Estimates from a network trained on simulations (not calculations).

We ran ML-DFT-r2SCAN on BiBaF₆ (space group P4₂/mcm, tetragonal) and found that its formation energy is -2.94 eV/atom.
We ran ML-DFT-r2SCAN on a TiSb₂/AlSb(001) Schottky contact and found that its interface energy is 0.98 J/m².
When Ba3ZnON2 (space group P4/mmm) (at 300 K) is calculated with ML-DFT-r2SCAN, the isotopically pure lattice thermal conductivity is 1.93 W/(m K).
When Li2HfTeO6 (space group R3) is calculated with ML-DFT-r2SCAN, the static dielectric constant is 16.7.
We ran ML-r2SCAN+rVV10 with HSE06 band edges on H in an interstitial position in Bi₃ScSb₂S₉ (space group R3m, rhombohedral) (Δμ at the growth limit of lowest defect ΔHf) (remark: further charges may be stable) and found that its formation energy with Fermi level in mid gap is 0.72 eV.
We ran ML-DFT-r2SCAN on the (1 1 1) facet of CuPd₆V₂ (space group Fmmm, orthorhombic) and found that its work function is 4.47 eV.
When GaNiF₅ (space group C2/c, monoclinic) is calculated with ML-DFT-r2SCAN, the shear modulus is 45.6 GPa.
When I41/a SrMoO4(001) on Pn-3m SiC2N4(110) is calculated with ML-r2SCAN+rVV10 with HSE06 band edges, the valence offset (film less substrate) is -1.23 eV.